RT ML-estimated zero-frequency dielectric constant of BeGdGeO4(OH) (P21/c): 10.6
RT ML-estimated zero-frequency dielectric constant of PbV2O7: 14.7